Machine-learning estimates for materials that may not exist (not first-principles results):

ML-HSE06, on the structure from r²SCAN+U predicts that Mn2FeGe3O8 in R-3m has a clamped-ion dielectric permittivity ε(∞) of 4.15.
ML-r²SCAN+rVV10 predicts that amorphous Si0.68Al0.28Ge0.04O1.86 (remark: a learned potential made the glass) has a tensile modulus of 74 GPa.
ML-r²SCAN+U, with HSE06's ε∞ predicts that Mn6O11 in P1 has a static ε_r of 14.8.
ML-r²SCAN+rVV10 with HSE06 band edges gives Aea2 Si2CN4(100) on Fm-3m Pt(100) a hole barrier from the film into the substrate of -0.81 eV.